# ML estimates (not simulated directly)

Formula & Symmetry & Functional & c-axis refractive index at 589 nm \\
\hline
RbHPO$_3$F & P2$_1$/c, no. 14 & ML-r2SCAN shifted to the HSE06 gap & 1.49 \\